Surrogate-model predictions

Task: estimate the ML-HSE06 result for the Na-Li pair (Na(Hf)–Li(Hf)) in polar orthorhombic HfO₂ [Pca2₁].
Answer: binding energy for Li(Hf)⁰ + Na(Hf)⁰ → (Li(Hf)–Na(Hf))⁰ (positive = bound) 1.57 eV

Task: estimate the ML-estimated HSE06 result for Fe on Ga's site next to Zr on Ga's site in wurtzite GaN [P63mc].
Answer: binding energy for Fe(Ga)⁻¹ + Zr(Ga)⁺¹ → (Fe(Ga)–Zr(Ga))⁰ (positive = bound) 0.71 eV

Task: estimate the ML-predicted HSE06 result for the H-C pair (H(Si)–C(Si)) in diamond cubic Si [Fd3̄m].
Answer: binding energy for neutral defects (positive = bound) -0.27 eV